Within ML-r2SCAN, Al4Ir2RhTi (R-3m) is found to have a lowest bulk plasmon energy of 20.8 eV.
Al2Co2PtTe (P-6m2) was studied in ML-r2SCAN, where its lowest bulk plasmon energy equals 18.2 eV.